Estimates, from a fitted model

For each compound: ML-estimated nanoindentation hardness [gigapascals]; ML-estimated enthalpy of formation [eV/atom]; ML-estimated modulus of compression [GPa]
Zr2Fe7CN4: 12.9 -0.51 207
BaErCuSe3: 2.30 -1.78 51
AlSi2RuRh7: 7.6 -0.64 239
Ta0.2W0.8C (Fm-3m): 22.8 -0.26 391
Er2S7Sn2: 3.31 -1.34 68
Tl4AgTe3: 0.78 -0.26 29.4
ScB2C2: 5.8 -0.54 129
Zr2Si3SnC4: 10.4 -0.42 148
AuSbPt: 3.08 -0.26 147
CdSiS3: 2.41 -0.84 39.4
Mo1.7Pd11.3: 2.39 -0.08 205
La0.29Gd0.71: 0.69 -0.07 33.0
CaErCuTe3: 1.89 -1.28 41.5
Ca2Y2Ag2Ge3: 4.08 -0.71 71
Ti0.89V0.11C: 31.7 -0.93 248
DySbO4 (C2/c): 7.0 -2.69 165